Approximate values from a learned model (not simulated directly).

formula	symmetry	case	functional	result
C$_{22}$H$_{28}$N$_2$O$_4$	#2	at 300 K	ML-r2SCAN meta-GGA	isotopically pure lattice thermal conductivity 1.69 W/(m K)
Mg$_5$Te$_4$Se	#156	at 300 K	ML-r2SCAN+rVV10	isotopically pure lattice thermal conductivity 8.1 W/(m K)
Na$_2$NAl	#63	-	ML-r2SCAN meta-GGA	mean lattice thermal conductivity with one isotope of each element at 300 K by the Boltzmann equation in r2SCAN 4.9 W/(m K)
Cu$_2$CdSiTe$_2$Se$_2$	#42	-	ML-r2SCAN+rVV10	mean lattice thermal conductivity with one isotope of each element at 300 K by the Boltzmann equation in r2SCAN 3.14 W/(m K)